MgAgSb in P4/nmm / ML-DFT (r2SCAN) / incompressibility: 61 GPa
Sc2SnTe4 in Pnma, at 300 K / ML-r2SCAN+rVV10 / isotopically pure κ_ph: 0.73 W/(m·K)
SiBi14O23 in P1 / ML-DFT (r2SCAN) / static dielectric constant ε_0: 40.1
BaSr21Te7C30 in P-3 / ML-DFT (r2SCAN) / E_f: -0.53 eV/atom
P6_3/mmc BaAgP (0001) with an Im-3m Mo (100) overlayer / ML-r2SCAN+rVV10 with HSE06 band edges (remark: this method failed a lab check) / Schottky barrier Φ_n: 0.74 eV
Cu(111) on Sr-ended SrZrO3(010) (orthorhombic perovskite structure) / ML-r2SCAN+rVV10 (remark: this method failed a lab check) / work of separation: 0.93 J/m2
melt-quenched amorphous SiO2-Na2O-WO3 (molar ratio 88.4:5.3:6.3) / ML-r2SCAN+rVV10 (remark: a learned potential made the glass) / mass density (ρ): 2.56 g/cm³
LaMg5Ag4 in P6_3/mmc / ML-DFT (r2SCAN) / incompressibility: 58 GPa
melt-quenched amorphous Te65Se21Ge8Si6 / ML-hybrid DFT (HSE06) (remark: a learned potential made the glass) / predicted energy gap excluding band tails: 1.45 eV
RbIn9As8Te2 in P-4m2, As vacancy / ML-DD-RSH-CAM (remark: further charges may be stable) / (0/1-) acceptor level above the valence band: 0.62 eV
SrY3Zr (100) surface in Cmmm / ML-DFT (r2SCAN) / γ_surf: 0.74 J/m2
CrTiTe4 in C2/m / ML-r2SCAN+rVV10 / predicted band-gap energy: 0.00 eV